{"compound": "AlF3(01−12)/CuZn(110) interface", "method": "ML-r2SCAN+rVV10 with HSE06 band edges", "Schottky barrier height for electrons [eV]": 1.95}
{"compound": "YScIn2O6", "space_group": "P-1", "method": "ML-r2SCAN", "formation energy per atom [eV per atom]": -2.81}
{"compound": "β-Al0.75In0.25GaO3/β-Al0.75Ga1.25O3 interface, coherently strained to (001)-oriented β-Al0.5Ga1.5O3", "method": "an ML model of a dielectric-dependent hybrid + spin-orbit coupling", "remark": "this method failed a lab check", "valence band offset E_v(β-Al0.75In0.25GaO3) − E_v(β-Al0.75Ga1.25O3) [eV]": 0.05}
{"compound": "YSb (21-32)", "space_group": "P-6m2", "method": "ML-RPBE", "E_ads(H) from RPBE [eV]": 0.33}
{"compound": "Cs2CdSnTe4", "space_group": "I-42m", "method": "ML-r2SCANh", "total (electronic + ionic) dielectric constant": 8.8}
{"compound": "In0.125Al0.3125Ga0.5625N/Al0.1875Ga0.8125N on ZnO(0001)", "method": "ML-HSE06 + spin-orbit coupling", "remark": "this method failed a lab check", "valence band offset E_v(In0.125Al0.3125Ga0.5625N) − E_v(Al0.1875Ga0.8125N) [eV]": -0.02}
{"compound": "ZrNi on top of Si(111)", "method": "ML-r2SCAN with HSE06 band edges", "remark": "this method failed a lab check", "Schottky barrier height for electrons [eV]": 0.35}
{"compound": "Rh5Pt7 (10-1)", "space_group": "C2/m", "method": "ML-RPBE", "E_ads(H) from RPBE [eV]": -0.41}
{"compound": "ThN(111)/Mo2B(101) interface", "method": "ML-r2SCAN+rVV10", "remark": "this method failed a lab check", "interface separation energy [J/m²]": 3.86}
{"compound": "Si3Al/a-ZrO2 gate stack", "method": "ML-r2SCAN", "remark": "a learned potential made the glass", "work of separation W_sep without relaxation [J/m²]": 2.31}
{"compound": "Sr5ZrTi4O15", "space_group": "Cmmm", "system": "at 300 K", "method": "ML-r2SCAN", "lattice thermal conductivity κ_l in the absence of isotopic disorder [W m⁻¹ K⁻¹]": 3.5}
{"compound": "crystalline Cr3Nb on amorphous HfSiO4 with 4.5 O/nm² between them", "method": "ML-r2SCAN", "remark": "a learned potential made the glass; this method failed a lab check", "effective workfunction Φ_eff [eV]": 4.38}
{"compound": "Ba2V3O9 (01-12)", "space_group": "P-3", "system": "from the bulk band edges", "method": "ML-r2SCAN+U", "ionization energy [eV]": 5.64}
{"compound": "AlAs/Si0.03125Ge0.96875 interface, coherently strained to (001)-oriented Si", "method": "ML-HSE06 + spin-orbit coupling", "remark": "this method failed a lab check", "conduction band offset E_c(Si0.03125Ge0.96875) − E_c(AlAs) [eV]": 0.28}
{"compound": "Sc2Si2O7", "space_group": "C2/c", "system": "silicon antisite on the scandium site (SiSc)", "method": "ML-r2SCAN with HSE06 band edges", "remark": "further charges may be stable", "acceptor ionization energy (0/1−) [eV]": 5.72}
{"compound": "K5TlBr6", "space_group": "C2/m", "method": "ML-HSE06", "ion-clamped dielectric constant": 2.74}
{"compound": "Hf6Ga2CuSn3Sb12", "space_group": "Pnma", "method": "ML-r2SCAN+rVV10", "plasma frequency [eV]": 2.80}
{"compound": "amorphous SiO2/HfO2 with an oxide layer of 50% Gd and 50% Th", "method": "ML-r2SCAN", "remark": "a learned potential made the glass; this method failed a lab check; the HfO2 is largely crystalline", "ΔV_th [V]": -0.404}
{"compound": "Ni3TeSn2", "space_group": "Pmna", "method": "ML-r2SCAN", "room-temperature resistivity [μΩ cm]": 16.6}
{"compound": "MgSn2O5", "space_group": "Cmcm", "system": "Sn vacancy", "method": "ML-HSE06", "remark": "further charges may be stable", "charge-state transition level (1+/0) referenced to the VBM [eV]": 1.35}
{"compound": "SiCF8", "space_group": "P-43m", "system": "at 300 K", "method": "ML-r2SCAN", "lattice thermal conductivity κ_l in the absence of isotopic disorder [W m⁻¹ K⁻¹]": 1.30}
{"compound": "Pnma SrZrO3(010) on I4/mmm KAgO(110)", "method": "ML-r2SCAN+rVV10", "remark": "this method failed a lab check", "interface separation energy [J/m²]": 1.48}
{"compound": "BaCa3Nb2Al2O12", "space_group": "P-6m2", "method": "ML-r2SCAN", "estimated E_g [eV]": 3.06}
{"compound": "K0.5Na0.5TaO3/Ba0.5Sr0.5TiO3 interface, coherently strained to (001)-oriented SrTiO3", "method": "an ML model of a dielectric-dependent hybrid + spin-orbit coupling", "remark": "this method failed a lab check", "valence band offset E_v(K0.5Na0.5TaO3) − E_v(Ba0.5Sr0.5TiO3) [eV]": -0.55}
{"compound": "BaAlGeH", "space_group": "P3m1", "system": "(01-12) surface, from the bulk band edges", "method": "ML-r2SCAN", "ionization energy [eV]": 3.73}
{"compound": "Y3Au2In4", "space_group": "C2/m", "method": "ML-r2SCAN", "formation energy per atom [eV per atom]": -0.72}
{"compound": "IrTe2 on top of Si(111)", "method": "ML-r2SCAN", "γ_int [J/m²]": 0.12}
{"compound": "film of KCl(100) on AlGaN2(010) [wurtzite (10-10)]", "method": "ML-r2SCAN+rVV10 with HSE06 band edges", "valence band offset E_v(KCl) − E_v(AlGaN2) [eV]": -2.19}
{"compound": "amorphous Te46In35Ti19 oxide", "method": "ML-r2SCAN", "remark": "a learned potential made the glass", "static relative permittivity ε_r": 19.2}
{"compound": "CsCuNpS3", "space_group": "Cmcm", "method": "ML-r2SCAN+rVV10", "hole effective mass m_p* [m_e]": 2.91}
{"compound": "Mg5Ti2Ge4Bi7", "space_group": "R-3m", "method": "ML-r2SCAN+rVV10", "estimated E_g [eV]": 0.00}
{"compound": "bilayer Sr2CoO2Br2", "method": "ML-r2SCAN+rVV10", "remark": "this method failed a lab check", "separation work [J/m²]": 0.334}